Surrogate-model predictions

## bixbyite In2O3 (Ia-3), Ga_In-V_In complex
estimated HSE06 results
binding energy (positive if they attract) (Ga_In(0) + v_In(+2) → Ga_In–v_In(+2)): 0.45 eV

## BN (F-43m), nearest-neighbour pair of substitutional Ag on the B site and Y substituting for B
ML-HSE06 results
remark: shallow levels aren't counted
ε(+1/0) referenced to the valence band edge: 0.5 eV

## α-Al2O3 (R-3c), Be on Al's site next to a vacancy of Al
ML-estimated HSE06 results
binding energy (positive if they attract) (Be_Al(-1) + v_Al(-3) → Be_Al–v_Al(-4)): -1.15 eV

## diamond cubic Si, Zn on the Si sublattice in the first coordination shell of In on the Si sublattice
estimated HSE06 results
Fermi-level-dependent binding energy at the valence band's top: 1.47 eV

## monoclinic ZrO2, Mn_Zr substitution next to Y replacing a Zr atom
ML-HSE06 results
equilibrium binding energy at the host's own trapped hole's level: 0.24 eV

## ferroelectric orthorhombic HfO2, first-neighbour pair formed by a single Zr atom replacing Hf and the Re-on-Hf substitution
estimated HSE06 results
remark: shallow levels aren't counted
ε(-4/-5) above the valence band maximum: 5.79 eV

## Si2N2O (Cmc21), complex of B at a site normally held by Si and As on the N sublattice at nearest-neighbour separation
estimated HSE06 results
stabilization energy of the pair in As_N(0) + B_Si(-1) → As_N–B_Si(-1): 0.64 eV

## wurtzite AlN, Hf at a site normally held by Al adjacent to a single Sn atom replacing Al
surrogate HSE06 results
energy gain upon Hf_Al(+1) + Sn_Al(-1) → Hf_Al–Sn_Al(0): 1.15 eV

## low quartz (SiO2), C on O's site next to interstitial Si
ML-predicted HSE06 results
remark: shallow levels aren't counted
+2/+1 level, VBM-referenced: 2.02 eV

## quartz-type GeO2, one Cl atom in place of a host O atom paired with Cu at an interstitial site at nearest-neighbour distance
estimated HSE06 results
binding energy (positive if they attract) (Fermi level at mid-gap): -0.49 eV

## 3C-SiC (F-43m), interstitial fluorine beside an aluminum atom occupying a silicon site
estimated HSE06 results
remark: shallow levels aren't counted
0/-2 charge-state transition energy above the VBM: 1.48 eV

## crystalline InGaZnO4, with Ga and Zn ordered in rows, P_In-O_i pair
ML-predicted HSE06 results
binding energy (positive if they attract) (P_In(+2) + O_i(0) → P_In–O_i(+2)): 0.45 eV